# Approximate values from a learned model for real and hypothetical materials

Ca3Ge4MnTe8 (Pnnm)
functional: ML-r²SCAN+rVV10 shifted to the HSE06 gap
refractive index along the c axis at 589 nm: 4.65